Surrogate-model predictions

Compound & Space group & Case & Method & Result \\
\hline
wurtzite GaN & P63mc & In on Ga's site next to interstitial Ni & ML-hybrid DFT (HSE06) & pair binding energy (positive if bound) for (In_Ga–Ni_i)^{•} from In_Ga^{×} + Ni_i^{•} 0.05 eV \\
wurtzite AlN & P63mc & As on N's site next to In on Al's site & ML-predicted hybrid DFT (HSE06) & pair binding energy (positive if bound) for (As_N–In_Al)^{•} from As_N^{•} + In_Al^{×} 0.05 eV \\
monoclinic hafnium dioxide & - & Li_i-Na_Hf pair & estimated hybrid DFT (HSE06) & pair binding energy (positive if bound) for (Na_Hf–Li_i)′′ from Na_Hf′′′ + Li_i^{•} 1.47 eV \\